compound; space group; functional; imaginary part of the relative permittivity at 633 nm
Zr3Pt2Si4; C2/m, No. 12; ML-DFT (r2SCAN); 21.8
YCu2AgGe; P4/nmm, No. 129; ML-DFT (r2SCAN); 10.7
SmPdTe; F-43m, No. 216; ML-DFT (r2SCAN); 7.5
Ti3V2Fe5Ge15Pb10; P4/mmm, No. 123; ML-DFT (r2SCAN); 30.1
CaCuBi; P63/mmc, No. 194; ML-r2SCAN+rVV10; 29.6
La9Sc24Al6Zn23; Cmc21, No. 36; ML-DFT (r2SCAN); 20.0
Sr6Ti3Zn9Ga4Ag8; P4/mmm, No. 123; ML-DFT (r2SCAN); 18.5
Sr3Mg20In14; R-3m, No. 166; ML-DFT (r2SCAN); 29.8
Sc2Ti2InPt3; Imma; ML-DFT (r2SCAN); 18.1
Pd3Rh3Zn; R-3m, No. 166; ML-DFT (r2SCAN); 22.6
Sc3La2Fe2; C2/m, No. 12; ML-DFT (r2SCAN); 21.9
Ba2NiCo3Ga4; P-4m2, No. 115; ML-DFT (r2SCAN); 16.4
Fe15Ag8Pd12; P-1, No. 2; ML-DFT (r2SCAN); 17.7
Ba9MgGa10Ir6; P-6m2, No. 187; ML-DFT (r2SCAN); 14.4
Zr3Mg2Se; Cmcm; ML-DFT (r2SCAN); 20.6
LaSrAg4; Immm, No. 71; ML-DFT (r2SCAN); 10.6